Surrogate-model predictions

{"compound": "Fd-3m YPt2(111) on Pnma NdGaO3(110)", "method": "estimated r²SCAN+rVV10", "remark": "this method failed a lab check: work of separation", "interface separation energy [J/m^2]": 2.55}
{"compound": "TiSi2(010) (Fddd) deposited on Ti5Al2C3(0001) (R-3m)", "method": "estimated r²SCAN+rVV10", "interface separation energy [J/m^2]": 4.04}
{"compound": "SrMg(111) (Pm-3m) deposited on ScAlN2(100) (Pmc21) [wurtzite (11-20)]", "method": "estimated r²SCAN+rVV10", "remark": "this method failed a lab check: work of separation", "interface separation energy [J/m^2]": 1.75}
{"compound": "NbAu2(10-10) (P6/mmm) deposited on Ag2BaGeS4(110) (I-42m)", "method": "estimated r²SCAN+rVV10", "remark": "this method failed a lab check: work of separation", "interface separation energy [J/m^2]": 2.19}
{"compound": "Cs2ZrCl6(111) (Fm-3m) deposited on Ge4As2Te7(0001) (R-3m)", "method": "estimated r²SCAN+rVV10", "interface separation energy [J/m^2]": 0.23}
{"compound": "Ru7B3(0001) (P63mc) deposited on TlSbTe2(0001) (R-3m)", "method": "estimated r²SCAN+rVV10", "remark": "this method failed a lab check: work of separation", "interface separation energy [J/m^2]": 1.91}
{"compound": "LuPd(100) (Pm-3m) deposited on GaBO3(10-11) (R-3c)", "method": "estimated r²SCAN+rVV10", "remark": "this method failed a lab check: work of separation", "interface separation energy [J/m^2]": 2.8}
{"compound": "ZrGe2(021) (Cmcm) deposited on CuAlO2(01-12) (R-3m)", "method": "estimated r²SCAN+rVV10", "remark": "this method failed a lab check: work of separation", "interface separation energy [J/m^2]": 0.68}
{"compound": "interface between Zr(0001) and Sn-ended Ti2SnC(0001) (211 MAX structure)", "method": "estimated r²SCAN+rVV10", "remark": "this method has passed no lab check, and failed one on pairs that react", "work of interfacial separation per unit area [J/m^2]": 3.42}
{"compound": "interface between Bi(0001) and Al-ended Ta2AlC(0001) (211 MAX structure)", "method": "estimated r²SCAN+rVV10", "remark": "this method has passed no lab check, and failed one on pairs that react", "work of interfacial separation per unit area [J/m^2]": 1.04}
{"compound": "ZnAl2O4(100) (Fd-3m) deposited on LaOF(001) (P4/nmm)", "method": "estimated r²SCAN+rVV10", "interface separation energy [J/m^2]": 2.86}
{"compound": "TiSi2(010) (Cmcm) deposited on NaAlF4(010) (Cmcm)", "method": "estimated r²SCAN+rVV10", "remark": "this method failed a lab check: work of separation", "interface separation energy [J/m^2]": 0.66}